{"formula": "Ir3Au in contact with SiO2", "xc": "ML-r²SCAN", "remark": "a learned potential made the glass; this method failed a lab check", "gate electrode EWF [eV]": 4.8}
{"formula": "W3Al in contact with Al2O3", "xc": "ML-r²SCAN", "remark": "a learned potential made the glass; this method failed a lab check", "gate electrode EWF [eV]": 3.9}
{"formula": "RuTa in contact with HfO2", "xc": "ML-r²SCAN", "remark": "a learned potential made the glass; this method failed a lab check", "gate electrode EWF [eV]": 3.9}
{"formula": "crystalline SbC in contact with ZrO2", "xc": "ML-r²SCAN", "remark": "a learned potential made the glass; this method failed a lab check", "gate electrode EWF [eV]": 4.3}